Estimates for ideal, clean interfaces

HfRu(111) deposited on GeSe(100) / ML-r²SCAN+rVV10 (remark: this method failed a lab check: work of separation) / work of separation (WoS) 3.1 J m⁻²
NbGa3(101) deposited on In6S7(001) / ML-r²SCAN+rVV10 (remark: this method failed a lab check: work of separation) / work of separation (WoS) 1.6 J m⁻²
Pmmn RuB2(100) on Fm-3m Pt(111) / ML-r²SCAN+rVV10 / work of separation (WoS) 4.3 J m⁻²
LuRh2(111) deposited on Ti2GaC(0001) / ML-r²SCAN+rVV10 / work of separation (WoS) 5.3 J m⁻²
Fm-3m HfN(100) on I-43d Cu15Si4(100) / ML-r²SCAN+rVV10 / work of separation (WoS) 2.5 J m⁻²
Ru5Si3(110) deposited on KMgH3(110) / ML-r²SCAN+rVV10 (remark: this method failed a lab check: work of separation) / work of separation (WoS) 2.2 J m⁻²
Pm-3m VRh3(100) on Pnma SrRuO3(010) / ML-r²SCAN+rVV10 / work of separation (WoS) 4.7 J m⁻²
Ti5Al2C3(0001) deposited on LaRh2(110) / ML-r²SCAN+rVV10 / work of separation (WoS) 4.1 J m⁻²
PdTe2(0001) deposited on SrPd2(111) / ML-r²SCAN+rVV10 / work of separation (WoS) 1.7 J m⁻²
Mo(110)/IrSi(011) (MnP structure) interface / ML-r²SCAN+rVV10 (remark: this method has passed no lab check, and failed one on pairs that react) / interfacial cleavage energy 4.2 J m⁻²
ScPt3(100) deposited on TbZn(110) / ML-r²SCAN+rVV10 / work of separation (WoS) 4.1 J m⁻²
SiTe2(0001) deposited on KBiS2(10-14) / ML-r²SCAN+rVV10 (remark: this method failed a lab check: work of separation) / work of separation (WoS) 0.3 J m⁻²
Cu6Sn5(100) deposited on Nb3Ge(110) / ML-r²SCAN+rVV10 / work of separation (WoS) 3.5 J m⁻²
RbF(100) deposited on RbLuSe2(11-20) / ML-r²SCAN+rVV10 / work of separation (WoS) 0.5 J m⁻²
Pnma CoB(210) on R32 Ni3S2(01-12) / ML-r²SCAN+rVV10 / work of separation (WoS) 2.9 J m⁻²
Ru(10-10) deposited on Ca3SiO(100) / ML-r²SCAN+rVV10 (remark: this method failed a lab check: work of separation) / work of separation (WoS) 2.3 J m⁻²
Pnnm RuSb2(110) on Pnma SrTa2O6(100) / ML-r²SCAN+rVV10 / work of separation (WoS) 0.6 J m⁻²
Ta3B2(111) deposited on MgSiAs2(110) / ML-r²SCAN+rVV10 (remark: this method failed a lab check: work of separation) / work of separation (WoS) 2.8 J m⁻²
Ti8Se3(001) deposited on HfGe2(021) / ML-r²SCAN+rVV10 / work of separation (WoS) 2.6 J m⁻²
Nb3Te4(10-10) deposited on LaPd3(110) / ML-r²SCAN+rVV10 / work of separation (WoS) 1.9 J m⁻²
AgGaSe2(101) deposited on LiAlSi(110) / ML-r²SCAN+rVV10 / work of separation (WoS) 1 J m⁻²
P-3m1 PdTe2(0001) on P63mc GaN(10-10) / ML-r²SCAN+rVV10 (remark: this method failed a lab check: work of separation) / work of separation (WoS) 0.7 J m⁻²
Pm-3m TiIr3(100) on Fd-3m HfW2(111) / ML-r²SCAN+rVV10 / work of separation (WoS) 6.6 J m⁻²
F-43m CdS(100) on Cmcm DyCl3(001) / ML-r²SCAN+rVV10 / work of separation (WoS) 0.2 J m⁻²
LuS(100) deposited on ZnSiAs2(110) / ML-r²SCAN+rVV10 (remark: this method failed a lab check: work of separation) / work of separation (WoS) 1.4 J m⁻²
trigonal La2O3(0001) deposited on Sr4P2O(110) / ML-r²SCAN+rVV10 / work of separation (WoS) 0.5 J m⁻²
Cu(111)/TiSi(110) (FeB structure) interface / ML-r²SCAN+rVV10 (remark: this method has passed no lab check, and failed one on pairs that react) / interfacial cleavage energy 2.7 J m⁻²
Ta2C(0001) deposited on V(100) / ML-r²SCAN+rVV10 / work of separation (WoS) 4.8 J m⁻²
Sc3InN(111) deposited on Mo2GaC(0001) / ML-r²SCAN+rVV10 / work of separation (WoS) 4.7 J m⁻²
Co2AlSi2(0001) deposited on K2PdCl4(100) / ML-r²SCAN+rVV10 (remark: this method failed a lab check: work of separation) / work of separation (WoS) 0.3 J m⁻²
NiPS3(001) deposited on OsP2(001) / ML-r²SCAN+rVV10 / work of separation (WoS) 0.9 J m⁻²
Ba(110)/Mo2C(101) (ζ-Fe2N structure) interface / ML-r²SCAN+rVV10 (remark: this method has passed no lab check, and failed one on pairs that react) / interfacial cleavage energy 2.1 J m⁻²